Q: What does ML-r2SCAN give for a (101)-oriented surface of orthorhombic Zr<sub>3</sub>TeO<sub>8</sub> [Pca2<sub>1</sub>, orthorhombic]?
A: The ionization potential is 6.09 eV.